Estimates, from a fitted model

For each compound: ML-estimated direct band gap [electronvolts]; ML-estimated volume per atom [Å³]
Fe₀.₇P₁.₃O₃ 2.98, 12.6
ScCuSe₂ 1.60, 21
Pb₀.₅Sr₀.₅Ti₀.₉₉Mn₀.₀₁O₃ 3.51, 12.2
Sc₃FeN₄ 1.32, 10.9
PBr₄ 3.11, 33
ClTbTe 1.86, 29
AlAs₀.₉₉Bi₀.₀₁ 2.31, 23
Ga₀.₆In₁.₄O₃ (space group #206) 3.65, 12.1
Mg₆O₂₉Sr₃Ti₁₀ 3.99, 10.6
Pb0.65Sr0.35Ti0.995Mn0.005O3 3.41, 12.4
titanium nitride fluoride (TiNF) 2.66, 11.1
Cd0.65Zn0.35O 2.27, 12.9
Cu₀.₉Ag₀.₁In₅S₈ 1.63, 22
Sr₃Pr₂B₄Se₁₂ 2.45, 25
Al₄GeC₄ 2.87, 11.7
Ga₆Te₁₀Br 1.39, 32
BaSn2As2 0.35, 29
K₄Cr₃InS₈ 2.41, 21
GeS₀.₁Se₀.₉ 1.24, 23
Zn₃PN 1.37, 14.1
CsAlTe2 2.71, 40
Ba₀.₈₅Sr₀.₁₅HfN₂ 2.15, 17.5
Ga2NiSe4 1.17, 22
Sr₂Ge₀.₃Si₀.₇ 0.73, 34
SrYCuTe₃ 1.45, 29
NbTl₃Se₄ 2.04, 30
CdI₃O₈ 4.31, 15.4
Sc₀.₀₈Gd₀.₉₂N 1.32, 15.2
SrTbCuSe₃ 2.23, 24
Na₂Si₂Pd (space group #164) 1.12, 21
Ca5Si2P6 (space group C2/m) 1.67, 23
CsAsP₂ 2.01, 32